| Formula | Space group | Method | Remark | Result |
|---|---|---|---|---|
| SiO2 (110) (I-42d)/cubic CsCl (110) stack | - | ML-r2SCAN+rVV10 | this method failed a lab check | work of separation W_sep 0.9 J m-2 |
| Cu4(BH4)(NH2)3 | I213 | ML-HSE06 | - | estimated electronic band gap 2.9 eV |
| SrLaAsS | R3m | ML-r2SCAN+rVV10 | - | conduction-band effective mass 0.4 m_0 |
| MnInGaTeSe3 | P1 | ML-r2SCAN and r2SCAN+rVV10 | - | static dielectric constant κ 10 |